Estimated by a model fitted to DFT

orthorhombic PtSi(011) covered by orthorhombic HfSi₂(001) was studied in surrogate r2SCAN+rVV10, where its work of separation equals 2.22 J/m².
P4/mmm FePt(001) on P63/mcm Zr5Al3C(10-10) was studied in surrogate r2SCAN+rVV10, where its work of separation equals 4.62 J/m².
γ-Ni(111) covered by cubic LaPd₃(110) was studied in surrogate r2SCAN+rVV10, where its work of separation equals 3.3 J/m².
Within surrogate r2SCAN+rVV10, MAX-phase V₂GaC(0001) covered by cubic HfRu(111) is found to have a work of separation of 4.94 J/m².
Within surrogate r2SCAN+rVV10, P63/mmc Ru(0001) on C2/m NbSb2(10-1) is found to have a work of separation of 2.67 J/m².
orthorhombic Li₂PdO₂(001) covered by tetragonal CuMnAs(100) was studied in surrogate r2SCAN+rVV10 (remark: this method failed a lab check: work of separation), where its work of separation equals 1.14 J/m².
Within surrogate r2SCAN+rVV10, kesterite-type Cu₂ZnSnS₄(001) covered by tetragonal SnO(001) is found to have a work of separation of 0.66 J/m².
P4/mmm FeNi(001) on Pm-3n Cr3Si(110) was studied in surrogate r2SCAN+rVV10, where its work of separation equals 6.09 J/m².